Machine-learning estimates, not calculations

We ran estimated HSE06 on Br atom at an interstitial site in charge state -1 in YF3 (space group Pnma) (orthorhombic) and found that its long-range migration barrier is 0.82 eV.

We ran surrogate HSE06 on the As-on-O substitution with the Mg-on-Al substitution as its nearest neighbour in θ-Al2O3 (remark: shallow levels aren't counted) and found that its transition level above valence band (+1/0) is 2.04 eV.

When Zn substituting for B and the Hf-on-B substitution on neighbouring sites in bulk hexagonal BN is calculated with ML-estimated HSE06 (remark: shallow levels aren't counted), the transition level for +1/0 relative to the VBM is 0.96 eV.

When Co-site F with an adjacent Co vacancy in Co (space group P63/mmc) (hcp) is calculated with surrogate r2SCAN, the hopping barrier for long-range diffusion is 0.71 eV.

When vacancy-assisted Mg on Si sites (with V_Si) in charge state +2 in Si (space group Fd-3m) (diamond-cubic) is calculated with ML-estimated HSE06, the migration barrier is 1.62 eV.

When substitutional N on the P site in the first coordination shell of an interstitial Li atom in zinc-blende GaP (space group F-43m) is calculated with ML-predicted HSE06 (remark: shallow levels aren't counted), the +1/-1 level, VBM-referenced is 2.13 eV.

We ran surrogate HSE06 on a complex of Sb replacing a Ge atom and interstitial Cr in germanium (remark: shallow levels aren't counted) and found that its ε(+2/+1) above the valence band maximum is 0.38 eV.

When Te substituting for O immediately neighbouring Sn on the Ga sublattice in β-Ga2O3 is calculated with surrogate HSE06, the binding energy (positive if they attract) (Sn_Ga(+1) + Te_O(+4) → Sn_Ga–Te_O(+5)) is -1.63 eV.

When interstitially diffusing As, q = +5 in ZnO (space group P63mc) (wurtzite) is calculated with estimated HSE06, the energy barrier for diffusion (excluding formation) is 2.04 eV.

When migration of interstitial Hf in AlN (space group P63mc) (wurtzite, charge +4) is calculated with surrogate r2SCAN, the activation energy for migration is 1.85 eV.

We ran ML-estimated HSE06 on a complex of strontium at a zirconium site and an extra, interstitial iron atom in monoclinic ZrO2 (space group P21/c) (remark: shallow levels aren't counted) and found that its transition level above valence band (+3/+1) is 0.61 eV.

When Sn at a Hf site beside C substituting for Hf in polar orthorhombic HfO2 is calculated with surrogate HSE06, the binding energy (positive if they attract) (C_Hf(-2) + Sn_Hf(0) → C_Hf–Sn_Hf(-2)) is 0.76 eV.

We ran ML-estimated HSE06 on one F atom in place of a host O atom paired with O at an interstitial site at nearest-neighbour distance in bixbyite In2O3 and found that its energy gain upon F_O(+1) + O_i(+1) → F_O–O_i(+2) is -0.33 eV.

When interstitial Li beside Y at a Sc site in cubic Sc2O3 (space group Ia-3) is calculated with ML-estimated HSE06, the binding energy (attraction positive) for Y_Sc(0) + Li_i(+1) → Y_Sc–Li_i(+1) is 0.02 eV.

We ran surrogate HSE06 on the first-neighbour pair formed by a single Sb atom replacing Al and substitutional P on the Al site in zinc-blende AlAs (remark: shallow levels aren't counted) and found that its transition level above valence band (+2/+1) is 1.16 eV.

When Ga on Zn's site next to interstitial C in zinc-blende ZnS is calculated with ML-estimated HSE06, the binding energy for E_F pinned at the conduction band's bottom is 1.05 eV.

When vacancy-mediated Bi_Si (V_Si partner), q = +1 in 3C-SiC is calculated with ML-r2SCAN, the energy barrier for diffusion (excluding formation) is 6.42 eV.

When vacancy-mediated Si diffusion in CaF2 (space group Fm-3m) (fluorite-type, on Ca's site, paired with a vacancy of Ca, charge 0) is calculated with estimated r2SCAN, the hopping barrier for long-range diffusion is 2.1 eV.

We ran ML-estimated HSE06 on a N atom at an interstitial site beside a Ga_i interstitial in wurtzite GaN (space group P63mc) (remark: shallow levels aren't counted) and found that its transition level above valence band (+3/+2) is 0.34 eV.

We ran estimated HSE06 on a nearest-neighbor pair of titanium replacing an yttrium atom and nitrogen on the oxygen site in C-type Y2O3 (remark: shallow levels aren't counted) and found that its E(+1/0) − E_VBM is 1.99 eV.

We ran surrogate HSE06 on substitutional Fe on the Cu site adjacent to the Y-on-Cu substitution in Cu2O (space group Pn-3m) and found that its binding energy (positive if they attract) (Fe_Cu(0) + Y_Cu(0) → Fe_Cu–Y_Cu(0)) is 0.42 eV.

We ran ML-HSE06 on one Na atom in an interstitial position immediately neighbouring O on the C sublattice in C (space group Fd-3m) and found that its binding energy (positive if they attract) (O_C(+1) + Na_i(+1) → O_C–Na_i(+2)) is -0.11 eV.

We ran estimated HSE06 on Cu on Mo's site next to interstitial N in 2H-MoS2 (space group P63/mmc) and found that its binding energy (positive if they attract) (between neutral defects) is 1.65 eV.

We ran surrogate HSE06 on one Ca atom in place of a host Sn atom directly beside Al on the Sn sublattice in rutile SnO2 (remark: shallow levels aren't counted) and found that its CBM-referenced depth of ε(-2/-3) is 0.71 eV.